According to ML-DFT (r2SCAN), monoclinic ordered In$_{1.75}$Al$_{0.25}$O$_{3}$ (C2/c) has a zero-point vibrational energy of 64 meV atom⁻¹.
At the ML-DFT (r2SCAN) level, orthorhombic BaSnS$_{3}$ (Cmcm) shows a zero-point vibrational energy of 32 meV atom⁻¹.
At the ML-r2SCAN+rVV10 level, SrCrTeO6 (P21212) shows a zero-point vibrational energy of 70 meV atom⁻¹.
According to ML-r2SCAN+rVV10, monoclinic LaYTe$_{3}$ (C2/m) has a zero-point vibrational energy of 19 meV atom⁻¹.
According to ML-DFT (r2SCAN), hexagonal C5A3 (P6$_{3}$) has a zero-point vibrational energy of 77 meV atom⁻¹.
According to ML-DFT (r2SCAN), triclinic tristrontium tetraphosphate (P$\bar{1}$) has a zero-point vibrational energy of 89 meV atom⁻¹.
At the ML-r2SCAN+U level, monoclinic Mg$_{2}$Cr$_{2}$Co$_{2}$O$_{7}$ (P2/c) shows a zero-point vibrational energy of 71 meV atom⁻¹.
At the ML-DFT (r2SCAN) level, orthorhombic Ru$_{2}$SiO$_{5}$ (Cmcm) shows a zero-point vibrational energy of 81 meV atom⁻¹.
At the ML-DFT (r2SCAN) level, monoclinic Li$_{2}$Ca(SO$_{4}$)$_{2}$ (C2/c) shows a zero-point vibrational energy of 93 meV atom⁻¹.
At the ML-DFT (r2SCAN) level, orthorhombic Ca$_{3}$OsO$_{7}$ (Cmcm) shows a zero-point vibrational energy of 64 meV atom⁻¹.
According to ML-DFT (r2SCAN), YSn (Cmcm) has a zero-point vibrational energy of 23 meV atom⁻¹.
At the ML-DFT (r2SCAN) level, trigonal silver cobalticyanide (P$\bar{3}$1m) shows a zero-point vibrational energy of 98 meV atom⁻¹.
At the ML-r2SCAN+U level, orthorhombic MgTaV$_{4}$O$_{10}$ (Amm2) shows a zero-point vibrational energy of 71 meV atom⁻¹.
At the ML-r2SCAN+rVV10 level, Pb10S3O15 (R3) shows a zero-point vibrational energy of 57 meV atom⁻¹.
According to ML-DFT (r2SCAN), triclinic Mg$_{9}$Zn$_{3}$In$_{4}$O$_{32}$ (P$\bar{1}$) has a zero-point vibrational energy of 71 meV atom⁻¹.
According to ML-DFT (r2SCAN), CdSnAsP (Cc) has a zero-point vibrational energy of 32 meV atom⁻¹.
According to ML-DFT (r2SCAN), rhombohedral Ba$_{4}$Nb$_{2}$UO$_{12}$ (R3m) has a zero-point vibrational energy of 54 meV atom⁻¹.
According to ML-DFT (r2SCAN), orthorhombic CdHfTe$_{3}$ (Pnma) has a zero-point vibrational energy of 19 meV atom⁻¹.
At the ML-DFT (r2SCAN) level, orthorhombic Pd$_{3}$S (Cmcm) shows a zero-point vibrational energy of 31 meV atom⁻¹.
At the ML-DFT (r2SCAN) level, orthorhombic Bi$_{2}$CrO$_{6}$ (Aea2) shows a zero-point vibrational energy of 60 meV atom⁻¹.
At the ML-DFT (r2SCAN) level, cubic Ce$_{3}$SnS (Pm$\bar{3}$m) shows a zero-point vibrational energy of 23 meV atom⁻¹.
At the ML-DFT (r2SCAN) level, tetragonal PrBi$_{2}$O$_{4}$Br (P4/mmm) shows a zero-point vibrational energy of 45 meV atom⁻¹.
At the ML-r2SCAN+rVV10 level, trigonal Ba$_{2}$MgHfSe$_{5}$ (P31m) shows a zero-point vibrational energy of 24 meV atom⁻¹.
According to ML-DFT (r2SCAN), FeCo3SiC3 (P-62m) has a zero-point vibrational energy of 72 meV atom⁻¹.